## Sr2WTe4O12 (space group No. 90)
ML-r²SCAN results
enthalpy of formation: -1.84 eV per atom

## LiAlSnS4 (space group No. 82)
ML-r²SCAN results
predicted bandgap energy: 2.89 eV